The numbers that follow are not calculations or measurements: all are machine-learned estimates of what the specified method would give. Some random noise has been added.

Result for amorphous Ga0.7La0.3O1.5 on Si(001) with one P atom in place of a host Si atom at the interface (remark: an idealized interface; a learned potential made the glass), ML-predicted r2SCAN level, interface segregation energy (lowest-energy interface site minus semiconductor bulk site): -0.6 eV.
The bulk-to-interface transfer energy (dopant energy at the best interface site minus that in the semiconductor) for Be occupying one Si site at the interface that Si(001) forms with amorphous Sc0.6La0.4O1.5 (remark: an idealized interface; a learned potential made the glass), according to ML-predicted r2SCAN, is -0.7 eV.
The table lists the ML-predicted r2SCAN segregation energy (energy change on moving the dopant from inside the semiconductor to its most stable interface site) for the Sc interstitial at the junction of Cd and Si(111) (remark: an idealized interface) as about -1.80 eV.
With exchange and correlation described by ML-predicted r2SCAN, the best-site segregation energy for interstitial O at the interface of Ge(001) with an overlayer of amorphous Ho0.7Si0.3O1.41N0.16 (remark: an idealized interface; a learned potential made the glass) is -1.0 eV.
ML-predicted r2SCAN predicts the segregation energy (best interface site versus semiconductor bulk, negative values favour pile-up) for NbAu2 on Si(001) with the Mn interstitial at the interface (remark: an idealized interface) to be -1.4 eV.
The ML-predicted r2SCAN value of the segregation energy (energy change on moving the dopant from inside the semiconductor to its most stable interface site) for the Ga-on-Si substitution at the buried interface of ZrW2 (relaxed from COD 1540828)-covered Si(111) (remark: an idealized interface) is -0.8 eV.
In the case of the H interstitial at the boundary between SiGe(110) and a film of AuGa (relaxed from COD 9008926) (remark: an idealized interface), the energy of segregation (dopant at the optimal interface site minus dopant in the semiconductor) from ML-predicted r2SCAN is about -1.62 eV.
Note that the ML-predicted r2SCAN interfacial segregation energy (energy at the preferred interface site, taking the semiconductor interior as zero) for Sb at a site normally held by Si at the junction of amorphous Zr0.7La0.3O1.85 and Si(001) (remark: an idealized interface; a learned potential made the glass) is -0.18 eV.
We consider S at a site normally held by Si at the plane of contact between Ru (hcp) and Si(111) (remark: an idealized interface), for which the ML-predicted r2SCAN segregation energy is -1.8 eV.
